ML-r²SCAN+U predicts that orthorhombic potassium lutetium nickel oxide (KLuNiO₃) [Cmcm] has a formation energy of -2.34 eV per atom.
ML-r²SCAN with HSE06 band edges predicts that a substitutional Be impurity at the Hg site (Be_Hg) in triclinic AsHgP [P1] (remark: further charges may be stable) has a transition level above valence band (0/-1) of 0.65 eV.
an ML model of a dielectric-dependent hybrid + spin-orbit coupling predicts that a β-Al₁.₂₅In₀.₂₅Ga₀.₅O₃/β-(AlₓGa₁₋ₓ)₂O₃ (x = 0.125) heterostructure, strained to β-Al₀.₂₅In₀.₂₅Ga₁.₅O₃ (010) (remark: this method failed a lab check) has a hole barrier from the first layer into the second of -0.19 eV.
ML-HSE06 hybrid DFT predicts that a substitutional N impurity at the O site (N_O) in rhombohedral O₁₂TeY₆ [R3̄] (remark: further charges may be stable) has a transition level above valence band (0/-1) of 2.08 eV.
ML-r2SCAN meta-GGA gives triclinic O₃PRb [P1̄] an electron effective mass of 0.52 electron masses.
ML-HSE06 + spin-orbit coupling predicts that a GaAs₁₋ₓSbₓ (x = 0.9375)/In₀.₆₈₇₅Ga₀.₃₁₂₅As₀.₇₅Sb₀.₂₅ heterostructure, strained to InAs (001) (remark: this method failed a lab check) has an electron barrier from the first layer into the second of -0.71 eV.
ML-r²SCAN+rVV10 predicts that NiGe2Au2F12 [C2/m] has a hole mass of 7.7 m_e.
ML-r²SCAN+rVV10 with HSE06 band edges gives Pb(111) on LiCl(001) an electron barrier of 3.66 eV.
ML-r2SCAN meta-GGA predicts that monoclinic CuLa₂Ni₂O₁₁Se₂ [P2₁/c] has a formation energy of -1.74 eV per atom.
ML-r²SCAN+rVV10 gives 1L SnO contacted by Au(100) a unrelaxed work of separation of 1.31 J/m².
ML-r2SCAN meta-GGA gives a (101̄)-oriented surface of monoclinic copper magnesium tungsten oxide (CuMg₂WO₆) [P2₁/c] a surface energy of 1.06 J/m².
ML-r²SCAN+rVV10 with HSE06 band edges predicts that 1L GaS contacted by VS₂ (remark: this method failed a lab check) has an electron barrier of 1.96 eV.
an ML model of the study of adsorption in HSE06 (starting from r²SCAN's structures) predicts that a (041)-oriented surface of orthorhombic intermetallic Sc₂HfZn₂ [Cmcm] has an adsorption energy of H by HSE06 of -1.14 eV.
an ML model of the study of adsorption in HSE06+D4 (starting from r²SCAN+rVV10's structures) predicts that a (010)-oriented surface of monoclinic copper cadmium tin selenide (Cu₂CdSnSe₄) [Cc] has an adsorption energy of O by HSE06+D4 of 2.23 eV.
ML-r²SCAN+U predicts that monoclinic lead vanadium oxide (Pb₂V₅O₁₂) [P2/c] has an electron effective mass of 11.8 electron masses.
ML-r²SCAN+rVV10 on a learned potential's paths gives Alᵢ diffusion in triclinic Al₆As₉Ga₃Ge₂ [P1] (ion charge: 3, path: the easiest) a migration barrier of 0.81 eV.